Estimated by a model fitted to DFT

[ML-r2SCAN+rVV10] Pt₂Te₃(0001) (R3̄m) on top of Hf₅Si₃(0001) (P6₃/mcm): interface separation energy = 2.1 J/m²
[ML-r2SCAN+rVV10] CuGaSe₂(101) (I4̄2d) on top of AgGaS₂(101) (I4̄2d): interface separation energy = 1.4 J/m²
[ML-r2SCAN+rVV10] C2/m TaAs2(20-1) on C2/c CaAl4O7(100) (remark: this method failed a lab check: work of separation): interface separation energy = 0.7 J/m²
[ML-r2SCAN+rVV10] P63/mmc NbSe2(0001) on R-3m B6As(01-12) (remark: this method failed a lab check: work of separation): interface separation energy = 1.3 J/m²